# Learned estimates of DFT results for possibly hypothetical materials (not calculations)

Zn<sub>3</sub>Al electrode on a-SiO<sub>2</sub> by ML-r2SCAN (remark: a learned potential made the glass) -> unrelaxed W<sub>sep</sub> 0.32 J/m²
crystalline MoZr electrode on a-HfO<sub>2</sub> by ML-r2SCAN (remark: a learned potential made the glass) -> unrelaxed W<sub>sep</sub> 3.47 J/m²
crystalline MoN electrode on a-HfO<sub>2</sub>, with 4.5 interfacial O atoms per nm² by ML-r2SCAN (remark: a learned potential made the glass) -> unrelaxed W<sub>sep</sub> 3.73 J/m²
crystalline La electrode on a-Al<sub>2</sub>O<sub>3</sub> by ML-r2SCAN (remark: a learned potential made the glass) -> unrelaxed W<sub>sep</sub> 3.45 J/m²
largely disordered La<sub>3</sub>Ta electrode on a-HfO<sub>2</sub> by ML-r2SCAN (remark: a learned potential made the glass) -> unrelaxed W<sub>sep</sub> 3.59 J/m²
IrSc on amorphous ZrO2 by ML-r2SCAN (remark: a learned potential made the glass) -> unrelaxed W<sub>sep</sub> 3.91 J/m²
Ti<sub>3</sub>Ca electrode on a-Al<sub>2</sub>O<sub>3</sub> by ML-r2SCAN (remark: a learned potential made the glass) -> unrelaxed W<sub>sep</sub> 2.90 J/m²
SbSc on amorphous HfSiO4 by ML-r2SCAN (remark: a learned potential made the glass) -> unrelaxed W<sub>sep</sub> 1.31 J/m²
HfCu electrode on a-SiO<sub>2</sub> by ML-r2SCAN (remark: a learned potential made the glass) -> unrelaxed W<sub>sep</sub> 2.08 J/m²
crystalline Ta3NbN4 on amorphous Al2O3 by ML-r2SCAN (remark: a learned potential made the glass) -> unrelaxed W<sub>sep</sub> 1.03 J/m²
crystalline Cd on amorphous HfSiO4 by ML-r2SCAN (remark: a learned potential made the glass) -> unrelaxed W<sub>sep</sub> 0.22 J/m²
Ba<sub>3</sub>Zr electrode on a-ZrO<sub>2</sub>, with 7 interfacial O atoms per nm² by ML-r2SCAN (remark: a learned potential made the glass) -> unrelaxed W<sub>sep</sub> 3.20 J/m²